Neural-network predictions for possibly hypothetical materials (not first-principles results)

We ran ML-r2SCAN+rVV10 on melt-quenched amorphous Si0.39Hf0.37Nb0.24O0.85N0.85 (remark: a learned potential made the glass) and found that its density is 6.19 g/cm³.

We ran ML-r2SCAN+rVV10 on Re(0001) on SiO2(0001) (quartz structure) (remark: this method failed a lab check) and found that its work of separation is 0.33 J/m².

When potassium gallium arsenide (KGa3As3) (#62) is calculated with ML-r2SCAN meta-GGA, the predicted band gap is 0.03 eV.

When NiNb2ScZrBC2 (#63) is calculated with ML-r2SCAN meta-GGA, the plasma frequency is 2.76 eV.